Estimated by a model fitted to DFT

ML-predicted r²SCAN predicts that vacancy-mediated Si diffusion on the Se sublattice in zinc selenide (F$\bar{4}$3m, cubic) (zinc-blende, q=0) has a migration barrier of 1.85 eV.
ML-HSE06 predicts that a vacancy–Nb defect pair ($\mathrm{V_{O}}$–$\mathrm{Nb_{Zn}}$) in wurtzite zinc oxide (P6$_3$mc, hexagonal) (remark: shallow levels aren't counted) has a transition level above valence band (+3/+2) of 1.47 eV.
ML-predicted HSE06 gives a P–Mo defect pair ($\mathrm{P_{N}}$–$\mathrm{Mo_{B}}$) in hexagonal boron nitride (remark: shallow levels aren't counted) a transition level above valence band (0/-1) of 4.07 eV.
ML-estimated HSE06 gives Mg on Si's site next to Y on Si's site in α-quartz SiO2 (P3221) (remark: shallow levels aren't counted) a transition level above valence band (-1/-2) of 4.31 eV.
surrogate HSE06 predicts that a Sr–Sn defect pair ($\mathrm{Sr_{Zn}}$–$\mathrm{Sn_{Ga}}$) in IGZO (P2/m, monoclinic) (an ordered alloy) has a binding energy (positive if they attract) (between neutral defects) of 0.01 eV.
estimated HSE06 gives a Cr–C defect pair ($\mathrm{Cr_{i}}$–$\mathrm{C_{O}}$) in monoclinic hafnium oxide (P2$_1$/c, monoclinic) (remark: shallow levels aren't counted) a transition level above valence band (+1/0) of 2.95 eV.
estimated HSE06 predicts that migration of the Cd interstitial in yttrium fluoride (Pnma, orthorhombic) (orthorhombic, q=+2) has a migration barrier of 1.46 eV.
surrogate HSE06 gives a Te–Ge defect pair ($\mathrm{Te_{Si}}$–$\mathrm{Ge_{Si}}$) in 4H-silicon carbide a binding energy (positive if they attract) (Ge_Si(0) + Te_Si(+1) → Ge_Si–Te_Si(+1)) of -0.06 eV.
ML-estimated r²SCAN predicts that Ti migration by the interstitial mechanism in GaSb (F-43m) (zinc-blende, charge +1) has a migration barrier of 1.34 eV.
ML-estimated r²SCAN predicts that migration of the F interstitial in yttrium oxide (Ia$\bar{3}$, cubic) (bixbyite, q=+1) has a migration barrier of 2 eV.
estimated HSE06 predicts that a Ge–Ag defect pair ($\mathrm{Ge_{La}}$–$\mathrm{Ag_{La}}$) in hexagonal lanthanum oxide (P$\bar{3}$m1, trigonal) (remark: shallow levels aren't counted) has a transition level above valence band (-3/-5) of 4.71 eV.
surrogate HSE06 gives Al on Zr's site next to Si on Zr's site in HfZrO4 (Pc) (an ordered alloy) (remark: shallow levels aren't counted) a transition level above valence band (0/-1) of 1.08 eV.
ML-HSE06 gives a K–O defect pair ($\mathrm{K_{i}}$–$\mathrm{O_{As}}$) in cubic gallium arsenide a binding energy (positive if they attract) (O_As(-1) + K_i(+1) → O_As–K_i(0)) of 0.9 eV.
surrogate HSE06 predicts that a W–Be defect pair ($\mathrm{W_{Ga}}$–$\mathrm{Be_{Ga}}$) in wurtzite gallium nitride (remark: shallow levels aren't counted) has a transition level above valence band (+1/0) of 2.36 eV.
ML-predicted HSE06 gives Na on Si's site next to Zn on Hf's site in HfSiO4 (I41/amd) a binding energy (positive if they attract) (Na_Si(-2) + Zn_Hf(-2) → Na_Si–Zn_Hf(-4)) of -0.46 eV.
ML-predicted r²SCAN predicts that migration of the Sb interstitial in zinc telluride (F$\bar{4}$3m, cubic) (zinc-blende, q=0) has a migration barrier of 0.64 eV.